| crystal | space group | theory | longitudinal piezoelectric e constant maximised over direction [C/m2] |
|---|---|---|---|
| CuAl3P2Se2 | P-4m2 | ML-DFT-r2SCAN | 0.03 |